Learned estimates of DFT results for known or invented materials (not simulated directly)

Ba2B2O5 [P21/c]
functional: ML-HSE06
electronic permittivity: 2.8

CaCoGeF6 [P-31c]
functional: ML-r2SCAN+U
shear modulus: 25 GPa

NiHfO4 [P2/c, monoclinic]
functional: ML-r2SCAN
remark: without LO-TO splitting
top optical phonon: 744 cm⁻¹

film of hexagonal Ti (0001) on antiperovskite K3AuO (110)
functional: ML-r2SCAN+rVV10 with HSE06 band edges
remark: this method failed a lab check
electron barrier: 0.6 eV

LaTiAsS6 [P-1, triclinic]
functional: ML-r2SCAN+rVV10
predicted band gap: 1.2 eV

amorphous Si15As24Te61 (at.%)
functional: ML-r2SCAN+D3
remark: a learned potential made the glass
predicted gap without tail states: 1.1 eV

film of tetragonal NbP (101) on hexagonal InN (10-10)
functional: ML-r2SCAN+rVV10 with HSE06 band edges
remark: this method failed a lab check
electron barrier: -0.8 eV

KWBr6 [Cm]
functional: ML-optB86b-vdW
predicted band gap: 0.1 eV

Co3Mn on amorphous HfO2
functional: ML-r2SCAN
remark: a learned potential made the glass
unrelaxed work of separation: 2.2 J/m²

amorphous (SiO2)0.81(La2O3)0.19
functional: ML-r2SCAN with HSE06's shift
remark: a learned potential made the glass; this method failed a lab check
predicted Tauc gap: 6.5 eV

KCuSiSe3 [Fddd], (001) surface
functional: ML-r2SCAN
surface energy: 0.1 J/m²

La3YW4B16 [I-42d]
functional: ML-r2SCAN
bulk modulus: 211 GPa

orthorhombic Sr3Sn2O7 (100) with a trigonal ZrS2 (0001) overlayer, lattice match 2
functional: ML-r2SCAN+rVV10 with HSE06 band edges
valence offset (film less substrate): -0.5 eV

ScPO4 [I-4], (100) surface
functional: ML-r2SCAN
ionization potential: 8.4 eV

Ba3GaAs3 [Pnma, orthorhombic], antisite As on the Ba sublattice
functional: ML-HSE06
remark: further charges may be stable
transition level above valence band (+1/0): 0.6 eV

Mo2O5 [C2/c, monoclinic], (20-1)-oriented surface
functional: an ML model of the study of adsorption in HSE06 (starting from r2SCAN's structures)
adsorption energy of HCOO by HSE06: -1.3 eV

amorphous Fe69Al31 oxynitride with 61% N
functional: ML-r2SCAN+rVV10
remark: a learned potential made the glass
density: 4.6 g/cm³

Ba8Sr3MgS12 [Cc, monoclinic]
functional: ML-r2SCAN+rVV10
shear modulus: 26 GPa

Ti2CrPd [Fm-3m]
functional: ML-r2SCAN
shear modulus: 68 GPa

amorphous Dy0.9Al0.1S1.09N0.27/GaAs stack
functional: ML-r2SCAN with hybrid band edges
remark: a learned potential made the glass; this method failed a lab check; 4f levels left out
electron barrier: 1.1 eV

tetragonal MoO2 (101) with a C15 ZrW2 (110) overlayer
functional: ML-r2SCAN+rVV10
remark: this method failed a lab check
work of separation: 4.2 J/m²

Ba6Fe8Se15 [I4/m], (110) surface, from the bulk band edges
functional: ML-HSE06
ionization potential: 4.1 eV

amorphous Y49B38H8C5 at 1.854 g/cm³
functional: ML-r2SCAN+rVV10
remark: a learned potential made the glass
Young's modulus: 65 GPa

Y2MgGeO6 [P2_1/c, monoclinic]
functional: ML-r2SCAN
energy of formation: -3.2 eV per atom

ScNb3Mo2 [P4/mmm, tetragonal]
functional: ML-r2SCAN
predicted band gap: 0.0 eV

amorphous Mg0.65Si0.26Ti0.09O1.157N0.129
functional: ML-HSE06
remark: a learned potential made the glass
predicted gap with tail states: 4.1 eV

Ca3Al2O6 [R3c, rhombohedral], F-for-O substitution, growth conditions giving the lowest defect formation energy
functional: ML-r2SCAN with HSE06 band edges
remark: further charges may be stable
formation energy with Fermi level in mid gap: -0.4 eV

amorphous (SiO2)0.802(Ta2O5)0.174(Al2O3)0.024
functional: an ML model of a learned potential
density: 3.6 g/cm³

Ga5P3Te3 [Cm, monoclinic], (101)-oriented surface
functional: ML-r2SCAN
surface energy: 0.5 J/m²

Be4OTe3 [R3m, rhombohedral]
functional: ML-r2SCAN+rVV10
energy of formation: -0.8 eV per atom

Ba10Sr5Ca9Sb3 [P-4m2, tetragonal]
functional: ML-r2SCAN+rVV10
predicted band gap: 0.0 eV

Te impurity in Ta at T = 650 K
functional: ML-r2SCAN
free energy of segregation to grain boundaries: -0.9 eV